- Cu(111)/SrO(110) interface: ML-r2SCAN+rVV10 with HSE06 band edges n-type barrier height 1.86 eV
- Au7CdAl2 (I4/mmm), (116) surface: ML-r²SCAN surface energy σ 0.87 J m-2
- Hg0.3125Cd0.6875S0.875Se0.125/InAs0.6875P0.3125 on InP(001): ML-HSE06 with spin–orbit coupling (remark: this method failed a lab check) conduction band offset (InAs<sub>0.6875</sub>P<sub>0.3125</sub> relative to Hg<sub>0.3125</sub>Cd<sub>0.6875</sub>S<sub>0.875</sub>Se<sub>0.125</sub>) 0.20 eV
- non-crystalline Si<sub>22.7</sub>Y<sub>8.5</sub>B<sub>4.3</sub>O<sub>64.5</sub>: ML-r2SCAN+rVV10 (remark: a learned potential made the glass) dens. 3.01 g/cc
- Al<sub>0.75</sub>Ga<sub>0.25</sub>As<sub>0.5625</sub>Sb<sub>0.4375</sub>/Al<sub>0.75</sub>In<sub>0.25</sub>As heterostructure, strained to Zn<sub>0.5625</sub>Mg<sub>0.4375</sub>S (001): ML-HSE06 with spin–orbit coupling (remark: this method failed a lab check) valence band offset (Al<sub>0.75</sub>Ga<sub>0.25</sub>As<sub>0.5625</sub>Sb<sub>0.4375</sub> relative to In<sub>0.25</sub>Al<sub>0.75</sub>As) 0.63 eV
- 1L-MoS<sub>2</sub> in contact with NbS<sub>2</sub>: ML-r2SCAN+rVV10 unrelaxed work of separation W<sub>sep</sub> 0.32 J m-2
- trigonal BaSrY<sub>2</sub>In<sub>2</sub>O<sub>8</sub> (P3, no. 143), v<sub>O</sub> center, optimal growth conditions for forming the defect: ML-r2SCAN with HSE06 band edges (remark: further charges may be stable) formation energy with the Fermi level at midgap 0.30 eV
- hexagonal La<sub>3</sub>AuSnSe<sub>7</sub> (P6<sub>3</sub>, no. 173): ML-r2SCAN+rVV10 hole eff. mass 1.09 m0
- non-crystalline AsSbTe (atomic ratio As:Sb:Te = 12:4:84): ML-r2SCAN+D3 (remark: a learned potential made the glass) estimated electronic gap not counting tail states 0.85 eV
- Pt(111)/NaTaO<sub>3</sub>(120) interface: ML-r2SCAN+rVV10 with HSE06 band edges n-type barrier height 1.06 eV
- 1L-GeSe in contact with Ir(100): ML-r2SCAN+rVV10 with HSE06 band edges (remark: this method failed a lab check) n-type barrier height 0.72 eV
- hexagonal SrRh<sub>6</sub>SbAs<sub>3</sub> (P-6m2, no. 187): ML-r²SCAN bulk modulus 173 GPa
- Zn0.8125Cd0.1875S0.625Se0.375/In0.1875Al0.625Ga0.1875P on GaP(001): ML-HSE06 with spin–orbit coupling (remark: this method failed a lab check) conduction band offset (In<sub>0.1875</sub>Al<sub>0.625</sub>Ga<sub>0.1875</sub>P relative to Zn<sub>0.8125</sub>Cd<sub>0.1875</sub>S<sub>0.625</sub>Se<sub>0.375</sub>) -0.06 eV
- triclinic CsHI<sub>4</sub> (P-1, no. 2): ML-HSE06 estimated band gap E<sub>g</sub> 2.28 eV
- GaAs/Al<sub>0.875</sub>Ga<sub>0.125</sub>As<sub>0.4375</sub>P<sub>0.5625</sub> heterostructure, strained to AlAs<sub>0.9375</sub>P<sub>0.0625</sub> (001): ML-HSE06 with spin–orbit coupling (remark: this method failed a lab check) conduction band offset (Al<sub>0.875</sub>Ga<sub>0.125</sub>As<sub>0.4375</sub>P<sub>0.5625</sub> relative to GaAs) -0.10 eV
- SrZrSiO5 (C2/c): ML-r²SCAN estimated band gap E<sub>g</sub> 4.97 eV
- Ho2MgRuO6 (R-3), (10-14) surface, from the bulk band edges: ML-HSE06 (remark: 4f levels left out) IP 5.83 eV
- orthorhombic NaVN<sub>2</sub> (Pna2<sub>1</sub>, no. 33): ML-r²SCAN isotope-pure κ<sub>ph</sub> at T = 300 K, averaged over directions (BTE, r2SCAN) 7.0 W/m-K
- Mn5Ge3 (P-43m): ML-r²SCAN estimated band gap E<sub>g</sub> 0.00 eV
- tetragonal ZrO<sub>2</sub> (I4<sub>1</sub>/amd, no. 141), (100) facet, from the bulk band edges: ML-HSE06 IP 7.75 eV
- Hf2GeSi3 (C2221): ML-r²SCAN elastic shear modulus 104 GPa
- non-crystalline La<sub>16.2</sub>Si<sub>15.5</sub>Ti<sub>4.3</sub>O<sub>64</sub>: ML-r2SCAN+rVV10 (remark: a learned potential made the glass) energy of formation -3.44 eV atom⁻¹
- non-crystalline Ga<sub>26</sub>Si<sub>11.7</sub>O<sub>62.3</sub>: ML-r2SCAN+rVV10 (remark: a learned potential made the glass) E 86 GPa
- Ta(110)/SnO(001) interface: ML-r2SCAN+rVV10 with HSE06 band edges n-type barrier height -0.13 eV